Machine-learning estimates, not calculations

InBi (102) on top of LaRu₂ (111) | ML-predicted r2SCAN+rVV10 | ideal work of separation (W_sep): 2.17 J/m2
Tl (10-10) on top of HfB₂ (10-11) | ML-predicted r2SCAN+rVV10 | ideal work of separation (W_sep): 1.59 J/m2
BeO (11-20) on top of CoF₂ (110) | ML-predicted r2SCAN+rVV10 | ideal work of separation (W_sep): 0.87 J/m2
body-centered cubic W (110) on top of Sr₃BiN (110) | ML-predicted r2SCAN+rVV10 (remark: this method failed a lab check: work of separation) | ideal work of separation (W_sep): 1.05 J/m2
N-terminated TaN (10−12) (tungsten carbide type) covered by Ni (111) | ML-predicted r2SCAN+rVV10 (remark: this method has passed no lab check, and failed one on pairs that react) | separation work: 2.88 J/m2
CrB₄ (101) on top of BiOCl (001) | ML-predicted r2SCAN+rVV10 (remark: this method failed a lab check: work of separation) | ideal work of separation (W_sep): 0.7 J/m2
CrB-type NbB (010) covered by Mg (0001) | ML-predicted r2SCAN+rVV10 (remark: this method has passed no lab check, and failed one on pairs that react) | separation work: 2.61 J/m2
Ru₂Si (001) on top of Nb₃Ge (100) | ML-predicted r2SCAN+rVV10 | ideal work of separation (W_sep): 4.59 J/m2
TiSi (210) on top of RuGe (100) | ML-predicted r2SCAN+rVV10 (remark: this method failed a lab check: work of separation) | ideal work of separation (W_sep): 3.4 J/m2
Pt₂Si (100) on top of MgH₂ (100) | ML-predicted r2SCAN+rVV10 (remark: this method failed a lab check: work of separation) | ideal work of separation (W_sep): 1.75 J/m2
ZnSiN₂ (010) on top of SrO₂ (001) | ML-predicted r2SCAN+rVV10 | ideal work of separation (W_sep): 1.75 J/m2
RuAl (110) on top of Mg₂GeO₄ (110) | ML-predicted r2SCAN+rVV10 (remark: this method failed a lab check: work of separation) | ideal work of separation (W_sep): 1.85 J/m2
AuSn₄ (010) on top of Co₂B (101) | ML-predicted r2SCAN+rVV10 | ideal work of separation (W_sep): 2.75 J/m2
Tl (10-10) on top of Ta₂Se (001) | ML-predicted r2SCAN+rVV10 | ideal work of separation (W_sep): 0.56 J/m2
Pt₂Si (101) on top of Ca₄Bi₂O (001) | ML-predicted r2SCAN+rVV10 (remark: this method failed a lab check: work of separation) | ideal work of separation (W_sep): 1.53 J/m2
YSi (010) on top of LaAsTe (101) | ML-predicted r2SCAN+rVV10 (remark: this method failed a lab check: work of separation) | ideal work of separation (W_sep): 1.06 J/m2
Ba₃GeO (010) on top of RbLaO₂ (10-14) | ML-predicted r2SCAN+rVV10 | ideal work of separation (W_sep): 0.65 J/m2
Ca₃V₂O₈ (11-2) on top of InGaN₂ (110) [wurtzite (10-10)] | ML-predicted r2SCAN+rVV10 | ideal work of separation (W_sep): 1.11 J/m2
Fm-3m CoSi2(111) on P-4m2 CdZnTe2(112) [zincblende (110)] | ML-predicted r2SCAN+rVV10 (remark: this method failed a lab check: work of separation) | ideal work of separation (W_sep): 0.67 J/m2
Y₃Ge₅ (010) on top of TaO₂ (110) | ML-predicted r2SCAN+rVV10 | ideal work of separation (W_sep): 2.02 J/m2
rhombohedral trifluoride-type AlF₃ (01−12) covered by Sr (001) | ML-predicted r2SCAN+rVV10 (remark: this method failed a lab check: a work of adhesion's change between two substrates) | separation work: 0.82 J/m2
TiW (110) [bcc (110)] on top of Mo₃Si (100) | ML-predicted r2SCAN+rVV10 | ideal work of separation (W_sep): 4.77 J/m2
Pm-3m TmAu(110) on P63/mmc Na3As(10-10) | ML-predicted r2SCAN+rVV10 (remark: this method failed a lab check: work of separation) | ideal work of separation (W_sep): 0.86 J/m2
Y₄C₅ (110) on top of hexagonal Co (10-11) | ML-predicted r2SCAN+rVV10 | ideal work of separation (W_sep): 3.01 J/m2